Compound & Symmetry & Theory & Hole DOS effective mass [m_0] \\
\hline
Tl₃CoO₁₂H₁₂ & R3̄ & ML-r²SCAN & 14 \\